Surrogate-model predictions

When a H_i interstitial next to a manganese interstitial in monoclinic HfO2 (P21/c) is calculated with ML-HSE06, the stabilization energy of the pair in H_i(+1) + Mn_i(+4) → H_i–Mn_i(+5) is -0.69 eV.

When interstitial F next to interstitial Si in diamond cubic Si (Fd-3m) is calculated with estimated HSE06, the binding energy with pair and constituents neutral is 2.1 eV.

When the Mg_Si substitutional defect adjacent to S on the C sublattice in 4H-SiC is calculated with ML-estimated HSE06, the pair binding energy at total charge 0 is 2.67 eV.

We ran surrogate HSE06 hybrid DFT on interstitial O neighboring interstitial vanadium in alpha-Al$_{2}$O$_{3}$ and found that its binding energy (positive if they attract) (O_i(-2) + vanadium_i(+2) → O_i–vanadium_i(0)) is 2.88 eV.

When the Ca_Zr-Mg_Hf complex in HfZrO4 (Pc) (an ordered alloy) is calculated with ML-predicted HSE06, the binding energy (positive if they attract) (Ca_Zr(0) + Mg_Hf(-2) → Ca_Zr–Mg_Hf(-2)) is 0.82 eV.

We ran ML-predicted HSE06 on one F atom in an interstitial position with a single Zn atom replacing Si as its nearest neighbour in orthorhombic Si2N2O and found that its energy gain upon Zn_Si(-2) + F_i(-1) → Zn_Si–F_i(-3) is -0.95 eV.

We ran estimated HSE06 on a nearest-neighbor pair of a W_Mo substitution and Al on the Mo site in bulk 2H-MoS2 and found that its binding energy of the pair in charge state -3 is -0.17 eV.

When P on Ga's site next to Ti on Ga's site in wurtzite GaN (P63mc) is calculated with ML-HSE06, the binding energy of the pair in charge state +2 is 0.19 eV.

We ran ML-predicted HSE06 on beryllium at a gallium site next to zirconium on the gallium site in zinc-blende GaAs and found that its association energy for Be_Ga(-1) + Zr_Ga(+1) → Be_Ga–Zr_Ga(0) is 0.31 eV.

We ran ML-HSE06 on the In_Si substitutional defect in the first coordination shell of a single Y atom replacing Hf in hafnon, HfSiO4 and found that its complex binding energy for total charge +1 is 0.38 eV.